compound & space group & theory & electron effective mass m$_{n}$* (density of states) [m_e] \\
\hline
La$_{4}$Cu$_{4}$O$_{4}$CrTe$_{3}$ & P$\bar{1}$, #2 & ML-r²SCAN & 2.8 \\